Machine-learning estimates, not calculations

crystal	space group	case	theory	result
ferroelectric orthorhombic HfO$_{2}$	-	pair made of a C atom occupying a Hf lattice site and the Be interstitial	estimated HSE	association energy ((C$_{Hf}$-Be$_{i}$)′′′′ formed from C$_{Hf}$′′′′ + Be$_{i}^{×}$, positive means attraction) 2.99 eV
beta-Si$_{3}$N$_{4}$	P6$_{3}$/m, #176	pair made of a Ga atom occupying a Si lattice site and an Y atom occupying a Si lattice site	ML-HSE	association energy (neutral pair from neutral constituents, positive means attraction) 0.5 eV
monoclinic ZrO$_{2}$	-	pair made of an Y atom occupying a Zr lattice site and the Li interstitial	ML-HSE	association energy ((Y$_{Zr}$-Li$_{i}$)$^{•}$ formed from Y$_{Zr}^{×}$ + Li$_{i}^{•}$, positive means attraction) 0.16 eV
wurtzite GaN	-	pair made of an In atom occupying a Ga lattice site and the Na interstitial	surrogate HSE	association energy ((In$_{Ga}$-Na$_{i}$)$^{•}$ formed from In$_{Ga}^{×}$ + Na$_{i}^{•}$, positive means attraction) 0.07 eV
4H-SiC	-	pair made of a Ga atom occupying a Si lattice site and a Hf atom occupying a C lattice site	ML-HSE	association energy (neutral pair from neutral constituents, positive means attraction) 2.06 eV
diamond cubic Si	-	pair made of a Lu substitutional and interstitial Si	surrogate HSE	association energy ((Lu$_{Si}$-Si$_{i}$)$^{•}$ formed from Lu$_{Si}$′ + Si$_{i}^{••}$, positive means attraction) 1.86 eV
zinc-blende InP	F-43m	F on P's site next to Mg on In's site	surrogate HSE	association energy (neutral pair from neutral constituents, positive means attraction) 1.93 eV
bixbyite In$_{2}$O$_{3}$	-	pair made of a Hf atom occupying an In lattice site and the Li interstitial	ML-estimated HSE	association energy ((Hf$_{In}$-Li$_{i}$)$^{••}$ formed from Hf$_{In}^{•}$ + Li$_{i}^{•}$, positive means attraction) -0.34 eV
InGaZnO$_{4}$	P2/m, #10	pair made of a Nb atom occupying a Zn lattice site and a Sc atom occupying a Ga lattice site, ordered alloy	estimated HSE	association energy ((Nb$_{Zn}$-Sc$_{Ga}$)$^{••}$ formed from Nb$_{Zn}^{••}$ + Sc$_{Ga}^{×}$, positive means attraction) 0.15 eV
2H-AlN	-	pair made of an In atom occupying an Al lattice site and the Co interstitial	ML-estimated HSE	association energy ((In$_{Al}$-Co$_{i}$)$^{×}$ formed from In$_{Al}^{×}$ + Co$_{i}^{×}$, positive means attraction) 0.24 eV
cubic CdTe	-	pair made of a La atom occupying a Cd lattice site and a Te vacancy	ML-predicted HSE	association energy ((La$_{Cd}$-V$_{Te}$)$^{×}$ formed from La$_{Cd}^{•}$ + V$_{Te}^{×}$ + e⁻, positive means attraction) 0.51 eV
monoclinic Ga$_{2}$O$_{3}$	-	pair made of a Li atom occupying a Ga lattice site and a Ga vacancy	ML-HSE	association energy ((Li$_{Ga}$-V$_{Ga}$)′′ formed from Li$_{Ga}$′ + V$_{Ga}$′, positive means attraction) 0.46 eV
diamond-cubic Ge	Fd-3m, #227	pair made of a Sn substitutional and the N interstitial	ML-HSE	association energy ((Sn$_{Ge}$-N$_{i}$)$^{•}$ formed from Sn$_{Ge}^{×}$ + N$_{i}^{•}$, positive means attraction) 0.22 eV
zinc-blende Si$_{0.5}$Ge$_{0.5}$	F-43m, #216	pair made of a N atom occupying a Si lattice site and a Sb atom occupying a Si lattice site, ordered alloy	ML-estimated HSE	association energy (neutral pair from neutral constituents, positive means attraction) 0.99 eV